MgMoO4(010) surface (space group P2/c, No. 13) by ML-r²SCAN → surface energy 0.57 J m⁻²
Be3CdAg2Ge2S9 (space group P-1, No. 2), Ac-on-Cd substitution, in the growth that favours it most by ML-r2SCAN+rVV10 with HSE06 band edges (remark: further charges may be stable) → E_form (EF at midgap) 1.64 eV
cubic Si(100) covered by half-Heusler NbFeSb(110) by ML-r2SCAN+rVV10 (remark: this method failed a lab check) → W_sep 2.68 J m⁻²
1L phosphorene/RuO2(110) by ML-r2SCAN+rVV10 with HSE06 band edges (remark: this method failed a lab check) → n-type SBH 0.35 eV
V(110) on HfSiO4(101) (zircon structure) by ML-r2SCAN+rVV10 (remark: this method failed a lab check) → W_sep 2.07 J m⁻²
monolayer Sb2Te3 on Re(10-10) by ML-r2SCAN+rVV10 → Wad (unrelaxed) 3.46 J m⁻²
Mo3Nb on amorphous HfO2 by ML-r²SCAN (remark: a learned potential made the glass) → W_sep (unrelaxed) 2.79 J m⁻²
InAlAs (In content 81.25%)/CdMgTe (Cd content 56.25%) heterostructure on a (001) CdSe0.3125Te0.6875 substrate by ML-HSE06 + spin-orbit coupling (remark: this method failed a lab check) → band offset CBM(Cd0.5625Mg0.4375Te) − CBM(In0.8125Al0.1875As) 1.26 eV